Machine-learning estimates for materials that may not exist (not calculations).

Within ML-DFT (r2SCAN), amorphous Mg40Y34As23Sr3 oxide (remark: a learned potential made the glass) is found to have an estimated band gap Eg including band-tail states of 3.73 eV.